Machine-learning estimates, not calculations

K(110) on Sc2O3(110) (bixbyite structure) | surrogate r2SCAN+rVV10 (remark: this method failed a lab check: a work of adhesion's change between two substrates) | work of separation: 0.58 J/m²